Surrogate-model predictions

| Compound | Functional | Remark | Work of separation [J/m²] |
|---|---|---|---|
| Be(0001) on LiCl(001) (rock salt structure) | ML-r2SCAN+rVV10 | this method failed a lab check: a work of adhesion's change between two substrates | 0.3 |
| Im-3m Li(111) on Pbcn MgNb2O6(100) | ML-r2SCAN+rVV10 | this method failed a lab check: work of separation | 2.1 |
| AgMg (110) bonded to MoN (10−11) | ML-r2SCAN+rVV10 | this method has passed no lab check, and failed one on pairs that react | 2.43 |
| SrMg (110)/MgB₂ (10-10) interface | ML-r2SCAN+rVV10 | - | 2.84 |
| CuZn(110) on RuB2(110) (ruthenium diboride structure) | ML-r2SCAN+rVV10 | this method has passed no lab check, and failed one on pairs that react | 3 |
| YB₁₂ (111)/SrSb₂O₆ (11-20) interface | ML-r2SCAN+rVV10 | this method failed a lab check: work of separation | 2.88 |
| V₃Si (100)/ScVO₄ (110) interface | ML-r2SCAN+rVV10 | this method failed a lab check: work of separation | 2.33 |
| RbF (100)/Rb₂O (111) interface | ML-r2SCAN+rVV10 | - | 0.29 |
| Ru₂B₃ (10-10)/PtCoO₂ (01-12) interface | ML-r2SCAN+rVV10 | - | 3.53 |
| PbBrF (001)/TiO₂ (101) (P4₂/mnm) interface | ML-r2SCAN+rVV10 | - | 0.27 |
| Ag₂F (01-11)/BaBr₂ (001) interface | ML-r2SCAN+rVV10 | this method failed a lab check: work of separation | 0.68 |
| TiW (100) [bcc (100)]/VN (100) interface | ML-r2SCAN+rVV10 | - | 3.46 |